According to ML-r²SCAN, ScZnInSb2O7 in Imma has a formation enthalpy of -2.0 eV per atom.

At the ML-r²SCAN level, orthorhombic PdBaF<sub>4</sub> in Cmc2<sub>1</sub> shows an effective mass of a hole (m*<sub>h</sub>) of 8 m₀.